Machine-learning estimates, not calculations

formula	symmetry	system	functional	result
bixbyite In2O3	Ia-3	O monovacancy as a nearest neighbour of Mo at a site normally held by In	ML-estimated HSE06	binding energy (Fermi level at the host's own trapped hole's level) -1.91 eV
rutile GeO2	-	Ga on Ge's site next to interstitial F	ML-predicted HSE06	neutral complex dissociation energy 0.92 eV
α-quartz SiO2	P3221	iodine in place of one oxygen atom beside carbon at an oxygen site	ML-HSE06	binding energy of the neutral pair 3.34 eV
4H-SiC	-	one Sn atom in place of a host C atom adjacent to one Ti atom in place of a host C atom	ML-predicted HSE06	binding energy evaluated at the valence band's top 0.22 eV
monoclinic HfO2	P21/c	Sc on Hf's site next to Si on Hf's site	surrogate HSE06	binding energy of the neutral pair 0.68 eV
h-BN	-	interstitial Co and an interstitial H atom on neighbouring sites	estimated HSE06	reaction energy gain for Co_i(+1) + H_i(-1) → Co_i–H_i(0) 2.02 eV
α-GaN	-	nearest-neighbour configuration of one Nb atom in place of a host Ga atom and the Sn_Ga substitutional defect	ML-estimated HSE06	energy released by the reaction Nb_Ga(+2) + Sn_Ga(+1) → Nb_Ga–Sn_Ga(+3) -0.86 eV
silicon	-	first-neighbour pair formed by Be occupying one Si site and Au on the Si sublattice	ML-predicted HSE06	reaction energy gain for Au_Si(+1) + Be_Si(-2) + 2 h⁺ → Au_Si–Be_Si(+1) 1.7 eV
Si2N2O	Cmc21	vacant nitrogen site beside silver on the silicon site	ML-HSE06	binding energy of the pair in charge state +2 3.73 eV
zinc-blende CdTe	F-43m	B substituting for Cd next to interstitial H	ML-HSE06	binding energy of the pair in charge state +2 0.09 eV
wurtzite AlN	P63mc	Mn_Al-V_Al pair	ML-predicted HSE06	binding energy in the neutral charge state 0.72 eV
α-Al2O3	R-3c	complex of Cd replacing an Al atom and a Fe atom at an interstitial site	ML-HSE06	binding energy associated with Cd_Al(-1) + Fe_i(+2) → Cd_Al–Fe_i(+1) 1.22 eV
wurtzite ZnO	-	nearest-neighbour configuration of Sn at a site normally held by Zn and an interstitial K atom	estimated HSE06	E_B (neutral) -0.03 eV
cubic Sc2O3	-	Al_Sc-B_Sc complex	surrogate HSE06	binding energy (positive if they attract) (between neutral defects) 0.4 eV
cassiterite (SnO2)	-	single Be atom replacing Sn in the first coordination shell of S substituting for O	surrogate HSE06	reaction energy gain for Be_Sn(+1) + S_O(+4) → Be_Sn–S_O(+5) 5.24 eV
anatase TiO2	I41/amd	Ag_Ti-Fe_i pair	ML-predicted HSE06	stabilization energy of the pair in Ag_Ti(-3) + Fe_i(+3) → Ag_Ti–Fe_i(0) 1.43 eV